These calculated values have been blurred a little, so none is exact

* monoclinic hafnium oxide, S on the O site paired with an interstitial H atom: approximate hybrid DFT (HSE06) (remark: a level of S_O–H_i may be missing) binding energy of the complex for S(O)^{0} + H(i)^{-} -> (S(O)-H(i))^{-} (energy released on pairing) 0.1 eV